Compound  Symmetry  System  Method  Remark  Result
InSb  No. 216  In vacancy (VIn)  ML-r2SCAN+rVV10 with HSE06 band edges  further charges may be stable  transition level above valence band (+1/0) 0.20 eV
amorphous W95Fe5 oxide  -  -  ML-r2SCAN+rVV10  a learned potential made the glass  density 5.39 g/cm³
TaTe3Ti  No. 8  -  ML-r2SCAN+D4  -  bulk modulus 47.7 GPa
ZnS0.3125Se0.5625Te0.125/GaAs heterostructure on GaSb(001)  -  -  ML-HSE06+SOC  this method failed a lab check  hole barrier from the first layer into the second -0.71 eV
film of hexagonal CuAlO2(10-10) on orthorhombic CuSbS2(001)  -  -  ML-r2SCAN+rVV10  this method failed a lab check  work of separation 0.56 J/m²
(0001)-oriented Ag2AlGaY4 surface  No. 166  -  ML-r²SCAN  -  work function 3.00 eV
Sc4Ta9Nb3N24  Pna21  -  ML-r²SCAN  without LO-TO splitting  highest zone-center phonon 879 cm⁻¹
B2BeRe2  No. 127  -  ML-r²SCAN  -  bulk modulus 328 GPa